Sc5ZnNi4B4Pt5 (P42/n) by ML-r2SCAN meta-GGA => ω_p,min 2.15 eV
Ga3Fe4MgPd2 (P-4m2) by ML-r2SCAN meta-GGA => ω_p,min 4.09 eV
La2Y2Mg9Ga3 (P-6m2) by ML-r2SCAN meta-GGA => ω_p,min 2.28 eV
Sr5As5Te (P-6m2) by ML-r2SCAN meta-GGA => ω_p,min 0.49 eV
Al3SrGe2 (P63/mmc) by ML-r2SCAN meta-GGA => ω_p,min 3.14 eV
Pd2Ni2In (P42/mnm) by ML-r2SCAN meta-GGA => ω_p,min 3.67 eV
Ti2SeS3 (C2/m) by ML-r²SCAN+rVV10 => ω_p,min 0.30 eV
Sn3C2N (Immm) by ML-r2SCAN meta-GGA => ω_p,min 4.24 eV